Crystal & Symmetry & System & Method & Remark & Result \\
\hline
Ca4SbMo2O10 & Cmc2_1 & - & ML-r2SCAN shifted to the HSE06 gap & - & energy at which direct absorption first reaches 1 per micrometre 1.46 eV \\
Hf4Ga2SiC & P-3 & - & ML-r2SCAN & - & Debye temp. 374 K \\
ScZn on GaSb(110) & - & - & ML-r2SCAN with HSE06 band edges & this method failed a lab check & p-type Schottky barrier 0.33 eV \\
amorphous silicon niobium oxynitride (Nb/(Si+Nb) = 0.34, N/(N+O) = 0.13) & - & - & ML-r2SCAN+rVV10 & a learned potential made the glass & mean bond length 1.775 Å \\
Y5Pt2As & I4/mcm & - & ML-r2SCAN & - & 550 nm reflectance 45.9 % \\
Ta2VZr3 & R-3m & - & ML-r2SCAN & - & ρ0λ along the best axis 14.5 ×10⁻¹⁶ Ω m² \\
Mg2RuAl3 & R-3m & - & ML-r2SCAN & - & spectral position of the reflectivity minimum 496 nm \\
Hf2VCu6 & P6/mmm & - & ML-r2SCAN & - & average elastic wave velocity vm 2.81 km s⁻¹ \\
LaCuAgSi2 & I-4m2 & - & ML-r2SCAN & - & DOS spin polarization at EF 2 % \\
Hf3RuGa3 & C2/m & - & ML-r2SCAN & - & 550 nm reflectance 46.9 % \\
Ho4GeSiTe2 & P2/m & - & ML-r2SCAN+rVV10 & - & Pugh ratio (K/G) 1.53 \\
NaErO2 & C2/c & O vacancy, in the growth that favours it most & ML-r2SCAN with HSE06 band edges & further charges may be stable & defect formation energy of the 0 charge state for EF at the valence band edge 2.28 eV \\